ML estimates for known or invented materials (not simulated directly):

* Ibam V6Si5(011) on Fddd Sc2S3(001): ML-r2SCAN+rVV10 with HSE06 band edges (remark: this method failed a lab check) electron barrier 0.25 eV
* film of orthorhombic NbB (010) on rhombohedral CuAlO2 (01-12): ML-r2SCAN+rVV10 with HSE06 band edges (remark: this method failed a lab check) electron barrier 1.33 eV
* AlY7S5 in Imm2: ML-r2SCAN+D4 bulk modulus 80 GPa
* Se5Cl2O18 in C2/c: ML-r2SCAN+rVV10 hole mass 10.4 m_e
* HfAl2BaO6 in C2: ML-r2SCAN electronic permittivity by r2SCAN 3.11
* CaSiLa2O6 in R-3: ML-r2SCAN static dielectric constant 28.8
* Ga3Co4Sr2(150) surface in Cmce: ML-r2SCAN surface energy 0.87 J/m2
* crystalline Ta3ZrN4/amorphous ZrO2, interfacial oxygen 7 nm⁻²: ML-r2SCAN (remark: a learned potential made the glass; this method failed a lab check) effective work function 4.45 eV